Estimates, from a fitted model

# ML-estimated volume modulus [GPa]; ML-estimated volume per atom [Å³ per atom]; ML-estimated highest phonon frequency [cm⁻¹]
La3GaGe = 50 30 180
HY(CN2)2 = 78 11.7 3200
La2BO3 = 127 14.6 920
Tb2SrNd2O7 = 132 15.1 620
Nb3.8Ta0.2N3 = 283 11.9 610
Cu2ZrO4 = 146 10.9 710
Zn0.45Be0.55Te = 57 25 470
O3PbRe = 164 12.8 580
Zr3Fe19Co2W3 = 172 13.0 340
Bi1.7Sb0.3Te3 = 36.9 33 140
Ti3Si0.78Ge0.22C2 = 179 12.0 680
Y2InF9 = 86 12.7 550
HfMg2O4 = 147 11.1 730
TmPr2Al10In10Mn4 = 77 19.9 330
Mg2CoH6 = 71 7.3 2000
Ca4Nb2O9 = 128 12.8 780
Mo3Sb6.3As0.7 = 120 21 270
KTa6 = 107 21 220
Ta2GaSe4 (#12) = 73 22 300
Ba2SrTl2(CuO4)2 = 108 14.9 580
Ba2Sb2O7 = 131 14.7 760
CeTiO4 = 190 12.3 680
MnAu2O4 = 129 12.6 700
OTe = 33.5 18.9 530
FeHf(OH)6 = 78 8.4 3100
TiPt2 (#14) = 220 15.2 220
InBi2Be4 = 63 18.6 520
Ca5Hf3H22 = 61 9.6 1600
PtBr4 = 16.3 28 250
Cu0.1HfSe1.88Te0.12 = 47.1 25 240
Ba3Si2O7 = 77 16.2 980
EuGe3Ru = 83 19.5 270